ML-DFT-r2SCAN gives AlP(001) with a Lu3Si5 overlayer an interface energy of 0.30 J/m2.

ML-DFT-HSE06 predicts that Cs3GaSe3 in P21/c has a predicted band-gap energy of 3.24 eV.

ML-HSE06 + spin-orbit coupling gives the In0.5Al0.5As0.25P0.75–Zn0.8125Mg0.1875S0.375Se0.625 heterointerface on a (001) In0.125Ga0.875As substrate (remark: this method failed a lab check) a valence band offset (In0.5Al0.5As0.25P0.75 relative to Zn0.8125Mg0.1875S0.375Se0.625) of 0.62 eV.

ML-DFT-r2SCAN gives Na3Ga4Nb3N10 in P3m1 an incompressibility of 142 GPa.